Surrogate-model predictions

{"compound": "silicon (Si)", "space_group": "Fd-3m, cubic", "system": "diffusion of silicon-site arsenic via silicon vacancies, diamond-cubic, doubly positive", "method": "ML-estimated DFT-r2SCAN", "migration barrier [eV]": 1.58}
{"compound": "gallium antimonide (GaSb)", "space_group": "F-43m, cubic", "system": "Ge_i diffusion, zinc-blende, net charge 0", "method": "ML-DFT-r2SCAN", "migration barrier [eV]": 0.62}
{"compound": "molybdenum disulfide (MoS2)", "space_group": "P63/mmc, hexagonal", "system": "interstitial vanadium diffusion, bulk 2H, net charge 0", "method": "ML-estimated DFT-HSE06", "migration barrier [eV]": 1.31}
{"compound": "indium phosphide (InP)", "space_group": "F-43m, cubic", "system": "Ni_i diffusion, zinc-blende, net charge 0", "method": "ML-estimated DFT-HSE06", "migration barrier [eV]": 0.72}
{"compound": "silicon carbide (SiC)", "space_group": "P63mc, hexagonal", "system": "diffusion of silicon-site iodine via silicon vacancies, 4H, triply positive", "method": "surrogate DFT-r2SCAN", "migration barrier [eV]": 5.93}
{"compound": "scandium oxide (Sc2O3)", "space_group": "Ia-3, cubic", "system": "Cu_i diffusion, bixbyite, singly positive", "method": "surrogate DFT-HSE06", "migration barrier [eV]": 0.7}
{"compound": "disilicon dinitride oxide (Si2N2O)", "space_group": "Cmc21, orthorhombic", "system": "Ag_i diffusion, orthorhombic, doubly positive", "method": "ML-DFT-HSE06", "migration barrier [eV]": 0.68}
{"compound": "titanium dioxide (TiO2)", "space_group": "I41/amd, tetragonal", "system": "Se_i diffusion, anatase, doubly positive", "method": "ML-estimated DFT-r2SCAN", "migration barrier [eV]": 1.2}